According to ML-r2SCAN+rVV10, a two-layer BaSbTe<sub>2</sub>F slab (remark: this method failed a lab check) has a work of separation of 0.32 J/m². According to ML-HSE, Rb2B2O4(OH)4·6H2O (P-1) has an electronic permittivity of 2.2. At the ML-r2SCAN+rVV10 level, Zr(0001) bonded to rock salt-type TaN(110) (remark: this method failed a lab check) shows a work of separation of 4.4 J/m². At the ML-r2SCAN with HSE06 band edges level, the Ca<sub>5</sub>Au<sub>3</sub>–Si(110) interface (remark: this method failed a lab check) shows an electron barrier of 0.5 eV. At the ML-HSE level, In<sub>2</sub>TeS<sub>5</sub> (Cm) shows an electronic permittivity of 7.7. According to ML-HSE, Gd2ScYO6 (P21/c) has a static permittivity of 28. At the ML model of a learned potential level, glassy SiO<sub>2</sub>-La<sub>2</sub>O<sub>3</sub>-SrO (24.2 mol% La<sub>2</sub>O<sub>3</sub> and 22.4 mol% SrO, balance SiO<sub>2</sub>) shows a density of 4.5 g/cm³. According to ML-HSE, PuUCu6S6 (P1) has an electronic permittivity of 9.